| Compound | Space group | Method | Predicted volume deformation potential of the minimum direct band gap [eV] |
|---|---|---|---|
| Th2Ti2PtC6N10 | No. 162 | ML-DFT (r2SCAN) | 0.4 |